{"compound": "ZrSiO₄", "space_group": "I4₁/a, No. 88", "system": "C_O", "method": "ML-HSE06", "remark": "further charges may be stable", "transition level above valence band (0/-1) [eV]": 3.24}
{"compound": "tetragonal K₂HgO₂(001) on cubic ZnAl₂O₄(111)", "method": "ML-r2SCAN+rVV10 with HSE06 band edges", "valence offset (film less substrate) [eV]": -0.38}